Estimated by a model fitted to DFT

P-6m2 TaN(11-20) on Immm CsS(011)
functional: ML-r2SCAN+rVV10
remark: this method failed a lab check: work of separation
work of separation: 1.81 J/m²

Pt2Ge(10-11)/Zr(10-10) junction
functional: ML-r2SCAN+rVV10
work of separation: 4.67 J/m²

CdZnTe2(100) [zincblende (110)]/Ba2ZnAs2(010) junction
functional: ML-r2SCAN+rVV10
work of separation: 0.53 J/m²

Pt2Si(101)/Ta2Si(211) junction
functional: ML-r2SCAN+rVV10
work of separation: 3.64 J/m²

YPO4(100)/KAuO2(011) junction
functional: ML-r2SCAN+rVV10
work of separation: 0.68 J/m²

KSmS2(0001)/YVO4(100) junction
functional: ML-r2SCAN+rVV10
work of separation: 0.32 J/m²

Fm-3m Co2MnSi(110) on P-6m2 WC(10-11)
functional: ML-r2SCAN+rVV10
work of separation: 4.11 J/m²

Cu2O(110)/CuInSe2(110) junction
functional: ML-r2SCAN+rVV10
work of separation: 1.28 J/m²